Machine-learning estimates, not calculations

Task: estimate the ML-predicted r²SCAN+rVV10 result for WB<sub>2</sub>(10-12)/AlB<sub>2</sub>(0001).
Answer: work of separation 3.27 J/m²

Task: estimate the ML-predicted r²SCAN+rVV10 result for PbF<sub>2</sub>(111)/BaB<sub>2</sub>O<sub>4</sub>(11-20).
Answer: work of separation 0.84 J/m²

Task: estimate the ML-predicted r²SCAN+rVV10 result for Pt<sub>3</sub>Ge(101)/NaCl(110) (remark: this method failed a lab check: work of separation).
Answer: work of separation 0.58 J/m²

Q: What does ML-predicted r²SCAN+rVV10 give for Fm-3m ScSb(100) on Fm-3m HfN(100)?
A: The work of separation is 1.37 J/m².

Task: estimate the ML-predicted r²SCAN+rVV10 result for Ni<sub>2</sub>B(110)/Ta(111).
Answer: work of separation 5.11 J/m²

Q: What does ML-predicted r²SCAN+rVV10 give for Pnma PdGe(101) on Pnma BaH2(001) (remark: this method failed a lab check: work of separation)?
A: The work of separation is 1.08 J/m².

Q: What does ML-predicted r²SCAN+rVV10 give for Pd<sub>3</sub>Te<sub>2</sub>(110)/Tb<sub>2</sub>O<sub>2</sub>Te(101) (remark: this method failed a lab check: work of separation)?
A: The work of separation is 1.13 J/m².

Task: estimate the ML-predicted r²SCAN+rVV10 result for Ti<sub>2</sub>O<sub>3</sub>(11-20)/NiS(11-20).
Answer: work of separation 1.39 J/m²

Q: What does ML-predicted r²SCAN+rVV10 give for FeSn(10-10)/V<sub>5</sub>Si<sub>3</sub>(110)?
A: The work of separation is 3.05 J/m².